Machine-learning estimates, not calculations

- hexagonal dysprosium(10-10) deposited on C49 zirconium disilicide (021): ML-estimated r²SCAN+rVV10 work of separation 2.94 J/m2
- tetragonal molybdenum dioxide (101) deposited on trigonal magnesium iodide (0001): ML-estimated r²SCAN+rVV10 (remark: this method failed a lab check: work of separation) work of separation 0.31 J/m2
- Cmcm NiB(111) on Fm-3m Rb2O(111): ML-estimated r²SCAN+rVV10 (remark: this method failed a lab check: work of separation) work of separation 0.66 J/m2
- cubic Laves phase YPt2(110) deposited on β-Ta2N(10-10): ML-estimated r²SCAN+rVV10 work of separation 3.52 J/m2
- rhombohedral molybdenum diboride (01-12) deposited on cubic iridium(100): ML-estimated r²SCAN+rVV10 work of separation 5.03 J/m2
- hexagonal lanthanum(0001) deposited on B2 TbZn(111): ML-estimated r²SCAN+rVV10 work of separation 2.13 J/m2
- hexagonal PtSn(10-11) deposited on tetragonal Th2N2Te(103): ML-estimated r²SCAN+rVV10 (remark: this method failed a lab check: work of separation) work of separation 1.52 J/m2
- cubic YPt3(110) deposited on cubic SrHg(100): ML-estimated r²SCAN+rVV10 work of separation 3.39 J/m2
- cubic gallium antimonide (110) deposited on cubic titanium cobalt antimonide (110): ML-estimated r²SCAN+rVV10 work of separation 2.43 J/m2
- C2/m Hf2Te(100) on Immm RbO(011): ML-estimated r²SCAN+rVV10 (remark: this method failed a lab check: work of separation) work of separation 0.29 J/m2
- Pm-3m YPd3(111) on P-3m1 TiS2(0001): ML-estimated r²SCAN+rVV10 (remark: this method failed a lab check: work of separation) work of separation 2.01 J/m2
- P42/mnm NiF2(110) on Fm-3m KCl(100): ML-estimated r²SCAN+rVV10 work of separation 0.4 J/m2
- hexagonal tantalum diboride (10-12) deposited on spinel silver molybdate (110): ML-estimated r²SCAN+rVV10 (remark: this method failed a lab check: work of separation) work of separation 2.78 J/m2
- hexagonal Ta3AlC2(0001) deposited on orthorhombic ruthenium diboride (110): ML-estimated r²SCAN+rVV10 work of separation 5.64 J/m2
- cubic trimolybdenum silicide (100) deposited on tetragonal barium trisulfide (001): ML-estimated r²SCAN+rVV10 (remark: this method failed a lab check: work of separation) work of separation 3.13 J/m2
- P-4m2 HgCdTe2(100) [zincblende (110)] on Pnma SrZrO3(001): ML-estimated r²SCAN+rVV10 work of separation 0.63 J/m2